Estimated by a model fitted to DFT

3C-silicon carbide, As–vacancy pair moving on the Si sublattice, doubly positive by ML-predicted HSE06 hybrid DFT => migration barrier 6.53 eV